| Compound | Symmetry | System | Theory | Ionisation energy [eV] |
|---|---|---|---|---|
| CaLa2Te4 | #122 | (111)-oriented surface | ML-r2SCAN+rVV10 | 4.87 |